Sr3Mg3Zn8 (Immm, No. 71)
functional: ML-r2SCAN
daylight through a 10 nm film: 27.3 %

V2Mn3Hf (P63/mmc, No. 194)
functional: ML-r2SCAN
daylight through a 10 nm film: 19.1 %

Hf2MnAl3 (I4mm, No. 107)
functional: ML-r2SCAN
daylight through a 10 nm film: 21.8 %

NiPt2Te4 (P3m1, No. 156)
functional: ML-r2SCAN
daylight through a 10 nm film: 22.2 %

Ca2Al4Ga3Ge3 (P6/mmm)
functional: ML-r2SCAN
daylight through a 10 nm film: 13.1 %

LaMg2Pd2 (I4/mmm, No. 139)
functional: ML-r2SCAN
daylight through a 10 nm film: 40.3 %

La15Mg6In15F4 (P4, No. 75)
functional: ML-r2SCAN
daylight through a 10 nm film: 23.0 %

PtAlTe4 (P2/m, No. 10)
functional: ML-r2SCAN+rVV10
daylight through a 10 nm film: 27.3 %

Zn8GaRu10Au (R-3m, No. 166)
functional: ML-r2SCAN
daylight through a 10 nm film: 24.3 %

Ba2In3Ga4Ag (P63mc, No. 186)
functional: ML-r2SCAN
daylight through a 10 nm film: 19.4 %

ScNb5Rh2 (P-4m2, No. 115)
functional: ML-r2SCAN
daylight through a 10 nm film: 12.8 %

GeRh2B (Pmma, No. 51)
functional: ML-r2SCAN
daylight through a 10 nm film: 23.9 %